compound; symmetry; system; method; ionisation energy [eV]
orthorhombic SiPN₃; Pmn2₁, no. 31; (110)-oriented surface; ML-DFT-r2SCAN; 7.21
HfTi10Zn4O23F6; P-1; (10-1) surface; ML-DFT-r2SCAN; 7.43
rhombohedral Ra₂SnWO₆; R3̄, no. 148; (112̄0)-oriented surface; ML-DFT-r2SCAN; 4.82
orthorhombic Rb₂GeF₆ (rubidium hexafluorogermanate); Immm, no. 71; (114)-oriented surface; ML-DFT-r2SCAN; 8.61
orthorhombic Sr₂LaMoO₅N; Cmc2₁, no. 36; (110)-oriented surface; ML-DFT-r2SCAN; 5.08
monoclinic In₂Po₃; P2₁/c, no. 14; (010)-oriented surface; ML-r²SCAN+rVV10; 4.96
tetragonal Cs₂CaYbP₂; P4̄m2, no. 115; (112)-oriented surface; ML-DFT-r2SCAN; 1.55
monoclinic AgZnGaTe₃; Cm, no. 8; (112̄)-oriented surface; ML-DFT-r2SCAN; 5.29
orthorhombic BaCu₃Ti₄O₁₂; Pna2₁, no. 33; (120)-oriented surface; ML-DFT-r2SCAN; 5.50
orthorhombic GeSeS; P2₁2₁2₁, no. 19; (102)-oriented surface; ML-r²SCAN+rVV10; 5.88
tetragonal BaZrSeS₂; P4/mbm, no. 127; (201)-oriented surface; ML-r²SCAN+rVV10; 5.51
cubic LiInAl₄S₈; F4̄3m, no. 216; (210)-oriented surface; ML-DFT-r2SCAN; 6.18
SrHgSH; Imm2; (013) surface; ML-DFT-r2SCAN; 4.66
Na5YbS4O16; C2/c; (11-1) surface; ML-DFT-r2SCAN; 6.55
orthorhombic Sr₂RuO₄ (distrontium ruthenate); Pbca, no. 61; (001)-oriented surface; ML-DFT-r2SCAN; 2.31
orthorhombic Ba₂AcBTe₅; Cmc2₁, no. 36; (010)-oriented surface; ML-DFT-r2SCAN; 4.97